Ca3Mn2O7 (I4/mmm) | ML-r²SCAN+U | valence-band hole effective mass: 2.3 m₀
Zr6B4AsN3 (P-6m2) | ML-r2SCAN meta-GGA | bulk modulus B: 226 GPa
Cs3K2RbTl6Te6 (P1), neutral Tl vacancy, Tl-rich | ML-r²SCAN+rVV10 | E_form: 1.0 eV
Cr2N3(0001) surface (P-6m2, hexagonal) | ML-r2SCAN meta-GGA | surface energy σ: 2.0 J m-2
face-centered tetragonal In, iron dissolved at low concentration | ML-r2SCAN meta-GGA | E_sol relative to the pure solute element: 1.4 eV
WNpCa2O6 (P21/c, monoclinic) | ML-HSE06 hybrid DFT | electronic contribution to the dielectric constant: 5.4
VNi2 on a Si(110) substrate, with interfacial Sb | ML-r²SCAN with HSE06 band edges (remark: this method failed a lab check) | n-type SBH: 0.4 eV
SrLiBO3 (P21/c, monoclinic) | ML-r²SCAN+U | E_f: -2.9 eV atom⁻¹
AuAl2 on a SiGe(100) substrate | ML-r²SCAN with HSE06 band edges (remark: this method failed a lab check) | n-type SBH: 0.8 eV
In0.1875Al0.125Ga0.6875As/GaAs0.875P0.125 on GaAs(001) | ML-HSE06 + spin-orbit coupling (remark: this method failed a lab check) | valence band offset (In0.1875Al0.125Ga0.6875As relative to GaAs0.875P0.125): 0.0 eV
non-crystalline Fe-Mo-Y-Nb (24 at.% Mo, 18 at.% Y and 15 at.% Nb, balance Fe) | ML-r2SCAN meta-GGA (remark: a learned potential made the glass) | ΔE_form: 0.3 eV atom⁻¹
Al2GaHf (P4/mmm, tetragonal) | ML-r2SCAN meta-GGA | bulk modulus B: 114 GPa
Sr6Al27Re2SiIr (Fddd, orthorhombic) | ML-DFT (PBEsol) | bulk resistivity at room temperature: 60 micro-ohm cm
ZrNCl monolayer contacted by PtTe | ML-r²SCAN+rVV10 | unrelaxed work of separation W_sep: 0.2 J m-2
AlSbIr2Se2(010) surface (Cc, monoclinic) | ML-r2SCAN meta-GGA | valence band maximum below the vacuum level: 5.1 eV
TiTc4Al5 (P4/mmm) | ML-r2SCAN meta-GGA | shear modulus: 78 GPa
ordered Mg0.8Hg0.2S (I-4, tetragonal), sulfur vacancy defect, growth conditions most conducive to defect formation | ML-r²SCAN+rVV10 with HSE06 band edges (remark: further charges may be stable) | defect formation energy at mid-gap: 2.4 eV
AlYHfON glass (31.7 at.% Al, 7.9 at.% Y, 4.4 at.% Hf, 31.3 at.% O and 24.6 at.% N) | ML-r²SCAN+rVV10 (remark: a learned potential made the glass) | ΔE_form: -2.5 eV atom⁻¹
GdBiGe7O18 (P-1, triclinic) | ML-HSE06 hybrid DFT | estimated band gap: 2.6 eV
GaN/a-Hf0.6Y0.4O1.8 interface | ML-r²SCAN with hybrid band edges (remark: a learned potential made the glass; this method failed a lab check) | ΔEc (Hf0.6Y0.4O1.8 relative to GaN): 1.7 eV
Pnma La2TiO5(001) on I4mm Pb2ZrTiO6(110) [perovskite (100)] | ML-r²SCAN+rVV10 with HSE06 band edges | valence band offset (La2TiO5 relative to Pb2ZrTiO6): -1.0 eV
YSn3 on an InAlP2(110) substrate | ML-r²SCAN with HSE06 band edges (remark: this method failed a lab check) | n-type SBH: 1.1 eV
Ti7Cl16 (P21/c, monoclinic) | ML-r²SCAN+U+rVV10 | shear modulus: 13 GPa
bilayer V2Te3 | ML-r²SCAN+rVV10 (remark: this method failed a lab check) | ideal work of separation: 0.34 J m-2